formula  functional  remark  unrelaxed work of separation [J/m²]
CaSb/amorphous hafnium oxide interface  ML-r2SCAN meta-GGA  a learned potential made the glass  2.05
Ca₃Y/amorphous zirconia interface  ML-r2SCAN meta-GGA  a learned potential made the glass  3.87